Estimates, from a fitted model

ML-estimated Debye temperature [K]
Ho2TiB2Ir5 330
PtSb0.9Sn1.1 (Pnnm) 245
Co0.41V1.59CrGa 450
NiFe2Sm 268
LaSb12Ni4 271
Pd3In4Ce3 197
Fe11VDy 391
TaZrN3C 516